Predictions of a model fitted to DFT (not first-principles results)

Calculations on Va_C in CN3Ta [R-3] with ML-HSE06 (remark: further charges may be stable) yield a (1+/0) level relative to the valence band maximum of 1.59 eV.

With ML-HSE06, we obtain for Cr on Mg's site in Mg2NbN3 [C2/c] (remark: further charges may be stable) a (1+/0) level relative to the valence band maximum of 1.81 eV.

Calculations on Ba_Cs in Ac7BiCs8S16 [P-6m2] with ML-HSE06 (remark: further charges may be stable) yield a (1+/0) level relative to the valence band maximum of 2.72 eV.

Calculations on F_C in C8H14N4O4 [P-1] with ML-r²SCAN with HSE06 band edges (remark: further charges may be stable) yield a (1+/0) level relative to the valence band maximum of 2.03 eV.

Calculations on N_Si in CdN2Si [I-42d] with ML-HSE06 (remark: further charges may be stable) yield a (1+/0) level relative to the valence band maximum of 2.24 eV.

Calculations on Sn on In's site in In6S7 [P21/m] with ML-HSE06 (remark: further charges may be stable) yield a (1+/0) level relative to the valence band maximum of 0.63 eV.

With ML-r²SCAN+rVV10 with HSE06 band edges, we obtain for C_S in MoS4W [Amm2] (remark: further charges may be stable) a (1+/0) level relative to the valence band maximum of 0.04 eV.

With ML-r²SCAN with HSE06 band edges, we obtain for N on S's site in MgSc2S4 [Fd-3m] (remark: further charges may be stable) a (1+/0) level relative to the valence band maximum of 0.45 eV.